Rough figures, taken from calculations and perturbed at random.

The approximate r²SCAN prediction for the binding energy (positive if they attract) (v_Al(-1) + H_i(+1) → v_Al–H_i(0)) of an interstitial H atom adjacent to the Al vacancy in theta-aluminum oxide (C2/m) is 2.25 eV.
Note on Hf-site Ta adjacent to Hf-site La in monoclinic hafnia (P2₁/c): binding energy (positive if they attract) (La_Hf(-1) + Ta_Hf(-1) → La_Hf–Ta_Hf(-2)) with approximate HSE is about -0.10 eV.
Modelling Sn-site Ta adjacent to O-site F in rutile stannic oxide with approximate r²SCAN, one finds that the binding energy (positive if they attract) (F_O(+1) + Ta_Sn(+1) → F_O–Ta_Sn(+2)) is about -0.33 eV.
For Zr-site Y adjacent to Si-site P in zircon (ZrSiO₄), the binding energy (positive if they attract) (P_Si(+1) + Y_Zr(0) → P_Si–Y_Zr(+1)) at the approximate PBE0 level of theory is about 0.50 eV.
